Machine-learning estimates, not calculations

| Compound | Functional | Remark | Result |
|---|---|---|---|
| Ca(111) on Ca-ended CaZrO3(010) (orthorhombic perovskite structure) | ML-r²SCAN+rVV10 | this method failed a lab check: a work of adhesion's change between two substrates | work of separation (WoS) 0.97 J/m^2 |
| R-3 BaSnF6(10-10) on Fm-3m LaN(100) | ML-r²SCAN+rVV10 | - | work of interfacial separation 1.06 J/m^2 |
| orthorhombic CsCuO (010)/trigonal SrMg<sub>2</sub>Bi<sub>2</sub> (10-11) junction | ML-r²SCAN+rVV10 | - | work of interfacial separation 0.56 J/m^2 |
| tetragonal MnF<sub>2</sub> (110)/cubic SrCl<sub>2</sub> (110) junction | ML-r²SCAN+rVV10 | - | work of interfacial separation 0.58 J/m^2 |
| Cu3Au-type HfIr<sub>3</sub> (110)/M'-type GdTaO<sub>4</sub> (001) junction | ML-r²SCAN+rVV10 | this method failed a lab check: work of separation | work of interfacial separation 2.04 J/m^2 |
| P42/mmc PtS(001) on F-43m BAs(100) | ML-r²SCAN+rVV10 | - | work of interfacial separation 1.38 J/m^2 |
| cubic TaN (100)/orthorhombic BeSiN<sub>2</sub> (010) junction | ML-r²SCAN+rVV10 | this method failed a lab check: work of separation | work of interfacial separation 2.29 J/m^2 |
| cubic HfRu (110)/hexagonal MoP (0001) junction | ML-r²SCAN+rVV10 | - | work of interfacial separation 4.86 J/m^2 |
| P63/mmc Hf2S(10-12) on P-3m1 ZrSe2(0001) | ML-r²SCAN+rVV10 | this method failed a lab check: work of separation | work of interfacial separation 1.95 J/m^2 |
| Fd-3m YNi2(100) on Cmcm CrB(111) | ML-r²SCAN+rVV10 | - | work of interfacial separation 3.84 J/m^2 |
| orthorhombic Ti<sub>6</sub>Ge<sub>5</sub> (010)/cubic RbF (100) junction | ML-r²SCAN+rVV10 | this method failed a lab check: work of separation | work of interfacial separation 0.76 J/m^2 |
| P-3m1 SrMg2Bi2(0001) on P63/mmc Na3Sb(0001) | ML-r²SCAN+rVV10 | - | work of interfacial separation 0.68 J/m^2 |
| cubic ScPt<sub>3</sub> (100)/hexagonal Hf<sub>5</sub>Ge<sub>3</sub> (0001) junction | ML-r²SCAN+rVV10 | - | work of interfacial separation 5.21 J/m^2 |
| Ccce AuSn4(010) on Fm-3m CaTe(100) | ML-r²SCAN+rVV10 | this method failed a lab check: work of separation | work of interfacial separation 0.6 J/m^2 |
| body-centered cubic V (110)/rhombohedral Sb (0001) junction | ML-r²SCAN+rVV10 | - | work of interfacial separation 1.97 J/m^2 |
| cubic CuBr (100)/cubic ZnGa<sub>2</sub>O<sub>4</sub> (100) junction | ML-r²SCAN+rVV10 | - | work of interfacial separation 1.15 J/m^2 |
| cubic SrMg (111)/NiAs-type RhTe (10-10) junction | ML-r²SCAN+rVV10 | - | work of interfacial separation 2.05 J/m^2 |
| cubic LuRh<sub>2</sub> (100)/zinc-blende BN (100) junction | ML-r²SCAN+rVV10 | this method failed a lab check: work of separation | work of interfacial separation 3.55 J/m^2 |
| orthorhombic AgCuS (010)/tetragonal BaTiO<sub>3</sub> (100) junction | ML-r²SCAN+rVV10 | - | work of interfacial separation 0.51 J/m^2 |
| face-centered cubic Au (100)/monoclinic Ta<sub>2</sub>Se<sub>3</sub> (10-1) junction | ML-r²SCAN+rVV10 | - | work of interfacial separation 0.93 J/m^2 |
| CsCl-type TbMg (100)/β-Ta<sub>2</sub>N (0001) junction | ML-r²SCAN+rVV10 | - | work of interfacial separation 3.67 J/m^2 |
| I4/mcm TiSb2(112) on Pnnm FeSe2(001) | ML-r²SCAN+rVV10 | this method failed a lab check: work of separation | work of interfacial separation 1.99 J/m^2 |
| rhombohedral BiFeO<sub>3</sub> (11-20)/cubic ZnAl<sub>2</sub>O<sub>4</sub> (110) junction | ML-r²SCAN+rVV10 | - | work of interfacial separation 3.18 J/m^2 |
| P-3m1 Ta2C(0001) on Cmc21 Ca3Ti2O7(100) | ML-r²SCAN+rVV10 | this method failed a lab check: work of separation | work of interfacial separation 1.57 J/m^2 |
| CsCl-type YAg (110)/cubic HfW<sub>2</sub> (100) junction | ML-r²SCAN+rVV10 | - | work of interfacial separation 3.4 J/m^2 |
| rhombohedral B<sub>13</sub>C<sub>2</sub> (0001)/cubic CoSi<sub>2</sub> (111) junction | ML-r²SCAN+rVV10 | - | work of interfacial separation 3.28 J/m^2 |
| cubic RuSi (110)/cubic Ag<sub>2</sub>O (110) junction | ML-r²SCAN+rVV10 | - | work of interfacial separation 3.24 J/m^2 |
| Fm-3m Co2MnSi(111) on Pbam Pb3O4(110) | ML-r²SCAN+rVV10 | this method failed a lab check: work of separation | work of interfacial separation 1.97 J/m^2 |
| B2 TlCl (100)/orthorhombic Bi<sub>2</sub>SiO<sub>5</sub> (100) junction | ML-r²SCAN+rVV10 | - | work of interfacial separation 0.33 J/m^2 |
| A-Nd<sub>2</sub>O<sub>3</sub> (01-11)/trigonal MgAl<sub>2</sub>C<sub>2</sub> (0001) junction | ML-r²SCAN+rVV10 | - | work of interfacial separation 1.14 J/m^2 |
| film of Sc (0001) on Ta<sub>2</sub>O<sub>5</sub> (100) | ML-r²SCAN+rVV10 | this method failed a lab check: a work of adhesion's change between two substrates | work of separation (WoS) 3.16 J/m^2 |
| body-centered cubic V (110)/antifluorite Na<sub>2</sub>Te (111) junction | ML-r²SCAN+rVV10 | this method failed a lab check: work of separation | work of interfacial separation 0.69 J/m^2 |